ML estimates for real and hypothetical materials.

ML-r²SCAN+rVV10 predicts that glassy gallium-germanium-selenium-sulfur (24 at.% Ga, 42 at.% Ge, 21 at.% Se and 13 at.% S) (remark: a learned potential made the glass) has a Young's modulus of 62 GPa. ML-r²SCAN with HSE06 band edges gives AuAl2 on GaAs(001) (remark: this method failed a lab check) an electron barrier of 0.7 eV. ML-r²SCAN+rVV10 predicts that trigonal Ac₂O₃(0001) on cubic InP(111)B (remark: this method failed a lab check) has a work of separation of 1.0 J/m². ML-r²SCAN+rVV10 with HSE06 band edges gives cubic CaS(100) with a hexagonal TaS₂(0001) overlayer (remark: this method failed a lab check) an electron barrier of 3.1 eV. ML-r²SCAN predicts that PdAg₃Zn₂Sc₁₆Ba₆ (P1) has a formation energy of -0.1 eV per atom. ML-r²SCAN gives Y₂TeO₅ (P1) an electronic permittivity of 3.9. ML-r²SCAN+rVV10 gives CaSbTe₂ (C2/m) a mean lattice thermal conductivity with one isotope of each element at 300 K by the Boltzmann equation in r2SCAN of 1.8 W/(m K). ML-r²SCAN+rVV10 with HSE06 band edges predicts that cubic InP(110)/cubic FeS₂(100) has a valence offset (film less substrate) of 0.8 eV. ML-r²SCAN+rVV10 with HSE06 band edges predicts that a Mo(110)/ZrO2-terminated BaZrO₃(001) stack has an electron barrier of 1.1 eV. ML-r²SCAN+rVV10 gives amorphous Ga64Hf30Mg6 oxide (remark: a learned potential made the glass) a Young's modulus of 123 GPa. ML-r²SCAN predicts that InMg₂O₆As (Cmcm) has a formation energy of -2.1 eV per atom. ML-HSE06 predicts that a Tm_Ta center in TaTmCa₂O₆ (Imm2) (remark: further charges may be stable; 4f levels left out) has a transition level above valence band (0/-1) of 0.8 eV.